# Learned estimates of DFT results for real and hypothetical materials

At the ML-r2SCAN+rVV10 with HSE06 band edges level, Ni(001) on LaPO4(010) (monazite structure) shows an electron barrier of 3.6 eV.
At the ML-r2SCAN, quasi-harmonic to first order level, ZrTi$_{3}$Ge$_{4}$O$_{16}$ in No. 10 shows a mean linear thermal expansion at 300 K by r2SCAN of 5 10⁻⁶/K.